| compound | space group | theory | result |
|---|---|---|---|
| Ga$_2$Ge$_2$O$_7$ | P-1 | ML-r2SCAN, quasi-harmonic to first order | mean linear thermal expansion coefficient at 300 K from r2SCAN 4.7 ppm/K |
| intermetallic Rh$_2$Ga$_9$ | P2$_1$/c | ML-r2SCAN, quasi-harmonic to first order | mean linear thermal expansion coefficient at 300 K from r2SCAN 13.8 ppm/K |
| ZnCo$_2$O$_4$ (zinc cobaltite) | P2$_1$ | ML-r2SCAN, quasi-harmonic to first order | mean linear thermal expansion coefficient at 300 K from r2SCAN 5.8 ppm/K |
| TiSnSe2S2 | Pm | ML-r2SCAN+rVV10 | average linear thermal expansion coefficient at 300 K 14.0 ppm/K |
| yttrium iron carbide (YFe$_3$C) | Pm-3m | ML-r²SCAN | average linear thermal expansion coefficient at 300 K 9.9 ppm/K |
| lanthanum palladium nitride (La$_3$PdN) | P2/m | ML-r²SCAN | average linear thermal expansion coefficient at 300 K 9.8 ppm/K |
| calcium indium cobalt oxide (Ca$_2$In$_3$CoO$_8$) | P4/nmm | ML-r2SCAN, quasi-harmonic to first order | mean linear thermal expansion coefficient at 300 K from r2SCAN 6.9 ppm/K |
| Ni$_2$Ge (dinickel germanide) | P-62m | ML-r2SCAN, quasi-harmonic to first order | mean linear thermal expansion coefficient at 300 K from r2SCAN 13.6 ppm/K |
| intermetallic HfZr$_3$Mo$_6$Zn$_2$ | Pmn2$_1$ | ML-r2SCAN, quasi-harmonic to first order | mean linear thermal expansion coefficient at 300 K from r2SCAN 6.9 ppm/K |
| Sr$_4$HfNb$_6$Ge$_4$O$_{29}$ | P3m1 | ML-r2SCAN, quasi-harmonic to first order | mean linear thermal expansion coefficient at 300 K from r2SCAN 6.6 ppm/K |
| intermetallic Mn$_2$V$_{21}$Ga$_6$ | Fm-3m | ML-r²SCAN | average linear thermal expansion coefficient at 300 K 9.7 ppm/K |
| lutetium magnesium copper arsenide (LuMgCuAs$_2$) | Cm | ML-r²SCAN | average linear thermal expansion coefficient at 300 K 13.7 ppm/K |